Estimated by a model fitted to DFT

With surrogate HSE06, we obtain for a Co atom at an interstitial site beside Sb on the C site in 4H-SiC a charge-neutral pair binding energy of 0.88 eV.